Estimated by a model fitted to DFT

| formula | method | remark | separation work [J/m^2] |
|---|---|---|---|
| hexagonal WC (11-20)/orthorhombic ZrGe$_2$ (010) | ML-estimated r2SCAN+rVV10 | - | 3.59 |
| rock-salt LiF (100)/cubic ScPtSb (100) | ML-estimated r2SCAN+rVV10 | - | 0.36 |
| tetragonal Nb$_3$B$_2$ (100)/hexagonal Nb$_3$S$_4$ (10-10) | ML-estimated r2SCAN+rVV10 | - | 3.3 |
| P63/mmc Lu(0001) on Pm-3m YZn(100) | ML-estimated r2SCAN+rVV10 | - | 2.72 |
| D022 NbGa$_3$ (001)/tetragonal Cr$_5$B$_3$ (001) | ML-estimated r2SCAN+rVV10 | - | 5.72 |
| cubic Ir (110)/rhombohedral InSe (0001) | ML-estimated r2SCAN+rVV10 | this method failed a lab check: work of separation | 1.46 |
| P4/mmm Sr2Nb5O9(001) on P4/nmm AgLaOS(102) | ML-estimated r2SCAN+rVV10 | this method failed a lab check: work of separation | 1.32 |
| Im-3m Ta(110) on P41212 Ti5Si4(001) | ML-estimated r2SCAN+rVV10 | - | 3.88 |